Estimates, from a fitted model

Columns: ML-estimated bulk modulus [GPa]; ML-estimated atomic volume [Å³]; ML-estimated highest phonon frequency [wavenumbers]; ML-estimated thermal conductivity k [W/m·K]
Cs0.6225Rb0.2075Fe1.72Te2 is 18 31 272 1.08
GdMg0.15Pd2.85B0.35 (gadolinium magnesium palladium boride) is 140 16.3 367 15.6
CaNi3Ti4O12 is 210 10.1 773 2.90
B2 N1 V2 Y1 is 210 11.1 784 17.4
CsRb2GaF6 (cesium rubidium gallium fluoride) is 31 19.1 525 1.04
Ce3Ni7Te2 (cerium nickel telluride) is 90 17.7 245 2.12
Ti4AlIr3 intermetallic (P63/mmc, hexagonal) is 200 15.1 359 18.2
O9 Si3 W1 is 42 13.8 1231 4.76
Mg2 Nb2 O8 P1 is 120 12.0 993 1.97
BaSb3 (barium antimonide) is 31 34 173 1.38
InPt intermetallic (Pm-3m, cubic) is 160 17.2 131 46.1
Na1.002Al1.024Si1.9394Ru0.0396O6 is 130 10.1 1097 6.5
CuFCl is 28 16.5 518 2.24
Au2 Si1 Yb1 is 110 18.6 294 19.7
Ho1 O4 Sb1 is 170 12.6 769 5.3
Sr2MgOsO6 (strontium magnesium osmium oxide) is 160 12.3 772 3.44
MgBi2Se4 (magnesium bismuth selenide) is 45 27 212 0.91
cupric iodide is 18 32 184 1.48
S3 Si2 is 19 23 644 5.6
K3HgCo5 intermetallic is 33 24 317 10.4
AgRh intermetallic is 160 15.2 200 58
Ti2AlS (titanium aluminum sulfide) is 120 15.8 435 22.8
Fe3Si2 (iron silicide) is 180 11.8 437 4.83
TbBrO is 48 20 493 3.14